Ta3Sn/c-BN (001) Schottky junction
functional: ML-r2SCAN with HSE06 band edges
remark: this method failed a lab check
n-type Schottky barrier: 3.3 eV

TaGe2/F-terminated diamond (110) Schottky junction
functional: ML-r2SCAN with HSE06 band edges
remark: this method failed a lab check
n-type Schottky barrier: 1.0 eV

LaIr5/3C-SiC (110) Schottky junction
functional: ML-r2SCAN with HSE06 band edges
remark: this method failed a lab check
n-type Schottky barrier: 0.5 eV

Nb3Rh/InP (100) Schottky junction
functional: ML-r2SCAN with HSE06 band edges
remark: this method failed a lab check
n-type Schottky barrier: 0.3 eV